# ML estimates for materials that may not exist (not first-principles results)

crystal  symmetry  method  remark  result
amorphous Hf0.28As0.37Se0.35  -  ML-r2SCAN+rVV10  a learned potential made the glass  gravimetric density 7.5 g/cm³
Pd2Tl2In  P-3m1  ML-DFT (r2SCAN)  -  formation enthalpy -0.3 eV/atom
amorphous Ge0.12P0.19Te0.23Se0.46  -  ML-r2SCAN+rVV10  a learned potential made the glass  formation energy 0.0 eV/atom
amorphous Si0.73Bi0.27O1.865  -  ML-DFT (r2SCAN)  a learned potential made the glass  static dielectric constant 7.3
BiNb3F20  C2  ML-hybrid DFT (HSE06)  -  estimated bandgap energy 5.0 eV
Ce4Cd3HgH8Se6  C2/c  ML-r2SCAN+rVV10, without spin-orbit coupling, over all directions  -  electron band mass 6 mₑ
In4SiSe4 (111)  Pa-3  ML-DFT (r2SCAN)  -  surface energy γ 0.5 J m-2
Ba2CrIn2Cu3O12  Fm-3m  ML-DFT (r2SCAN)  -  elastic shear modulus 83 GPa